Properties predicted by machine learning for known or invented materials (not first-principles results).

Task: estimate the ML-DFT-HSE06 result for an Al atom occupying a Zn lattice site (Al_Zn) in tetragonal Zn2SnSiP4 in I-4 (remark: further charges may be stable).
Answer: transition level above valence band (+1/0) 1.94 eV

Q: What does ML-r²SCAN+rVV10 give for the Rh (100)/ML MoSSe (Se side down) contact?
A: The unrelaxed work of separation is 1.57 J/m².

Task: estimate the ML-r²SCAN+rVV10 result for bismuth zirconium hafnium oxide glass (Bi0.66Zr0.23Hf0.11O1.67) (remark: a learned potential made the glass).
Answer: formation energy -2.20 eV/atom

Task: estimate the ML-DFT-r2SCAN result for orthorhombic La3Rh intermetallic in Pnma.
Answer: plasma frequency 1.91 eV

Q: What does ML-DFT-r2SCAN give for rhombohedral BeSiF6 in R-3?
A: The shear modulus is 34.7 GPa.

Task: estimate the ML-DFT-r2SCAN result for Nb3Ru5B2 in P4/mbm.
Answer: resistivity at 300 K 79 μΩ cm

Q: What does ML-DFT-HSE06 give for a Cl atom occupying a Se lattice site (Cl_Se) in trigonal Ca3SeS2 in P-3m1 (remark: further charges may be stable)?
A: The transition level above valence band (+1/0) is 3.08 eV.

Task: estimate the ML-r²SCAN, quasi-harmonic to first order result for hexagonal vanadium diboride (VB2) in P6/mmm.
Answer: mean linear thermal expansion at 300 K by r2SCAN 6.0 10⁻⁶/K

Task: estimate the ML-DFT-r2SCAN result for tetragonal BaRh4Sn6 intermetallic in I-42m.
Answer: shear modulus 54 GPa

Q: What does ML-r²SCAN+rVV10 give for a neutral vacancy on the S sublattice (V_S) in orthorhombic zirconium trisulfide (ZrS3) in Cmcm (S-rich)?
A: The formation energy is 0.77 eV.

Q: What does ML-DFT-r2SCAN give for tetragonal YZrCo7Pd3 intermetallic in P4/mmm?
A: The shear modulus is 61 GPa.

Q: What does ML-DFT-r2SCAN give for the (010) facet of orthorhombic Ra4Cu3O6(O2) in Cmcm?
A: The ionization potential is 3.39 eV.

Task: estimate the ML-DFT-HSE06 result for a Br atom occupying an O lattice site (Br_O) in monoclinic calcium niobium oxide (Ca4Nb2O9) in P21/c (remark: further charges may be stable).
Answer: transition level above valence band (+1/0) 4.32 eV

Task: estimate the ML-DFT-r2SCAN result for a dilute Al solute in Cu in I-43m.
Answer: heat of solution from its element -0.74 eV

Task: estimate the ML-r²SCAN+rVV10 with HSE06 band edges result for the Os (0001)/ML Sb2Te3 contact (remark: this method failed a lab check).
Answer: electron barrier -0.22 eV

Q: What does ML-DFT-r2SCAN give for CdCr2O2 in C2/m?
A: The formation energy is -1.40 eV per atom.

Q: What does ML-RPBE give for the (110) facet of cubic gallium phosphide (GaP) in F-43m?
A: The adsorption energy of C by RPBE is 4.05 eV.

Task: estimate the ML-r²SCAN with HSE06 band edges result for a Zr interstitial (Zr_i) in monoclinic ZrCO4 in P2/c (in the growth that favours it most) (remark: further charges may be stable).
Answer: formation energy with Fermi level in mid gap 5.06 eV

Task: estimate the ML-r²SCAN+rVV10 with HSE06 band edges result for Al(111) on B2O3(01−11) (trigonal boria structure).
Answer: electron barrier 2.75 eV

Q: What does an ML model of a dielectric-dependent hybrid + SOC give for BiAl0.5Sc0.5O3/BaTiO3 on PbHfO3(001) (remark: this method failed a lab check)?
A: The electron barrier from the first layer into the second is -0.47 eV.

Q: What does ML-HSE06 + SOC give for the interface of In0.3125Ga0.6875As0.75Sb0.25 with In0.4375Al0.375Ga0.1875As0.75Sb0.25 (substrate: In0.625Ga0.375As(110)) (remark: this method failed a lab check)?
A: The hole barrier from the first layer into the second is 0.17 eV.

Task: estimate the ML-r²SCAN+rVV10 result for tetragonal lithium barium tin selenide (Li2BaSnSe4) in I-42m.
Answer: hole mass 0.84 m_e

Task: estimate the ML-DFT-r2SCAN result for the (310) surface of UTi4N4 in I4/m.
Answer: work function 2.70 eV

Q: What does ML-DFT-r2SCAN give for La5TiGa7Fe6 in Cc?
A: The plasma frequency is 1.33 eV.

Task: estimate the ML-r²SCAN+U result for Mg6MnV2O9 in C2/m.
Answer: mean electron effective mass 0.43 electron masses

Task: estimate the ML-r²SCAN+rVV10 result for amorphous Co42Ti22Te18Ta18 oxide (remark: a learned potential made the glass).
Answer: Young's modulus 84 GPa

Task: estimate the ML-r²SCAN+rVV10 result for monoclinic In5TePSe4S3 in Pm.
Answer: formation energy -0.52 eV per atom

Task: estimate the ML-DFT-HSE06 result for CaY2Ge in Cmcm.
Answer: estimated band gap 0.00 eV

Q: What does ML-r²SCAN with HSE06 band edges give for Re3B on O-terminated diamond (111) (remark: this method failed a lab check)?
A: The electron barrier is 3.27 eV.

Task: estimate the ML-DFT-r2SCAN result for tetragonal silver mercury gallium oxide (AgHg2GaO4) in I-42m.
Answer: estimated band gap 0.00 eV

Q: What does ML-DFT-r2SCAN give for ZrSi2 on ZnO (000-1)?
A: The interface energy is -2.94 J/m².

Q: What does ML-DFT-r2SCAN give for triclinic Ag2(O2)F3 in P-1?
A: The formation energy is -0.84 eV per atom.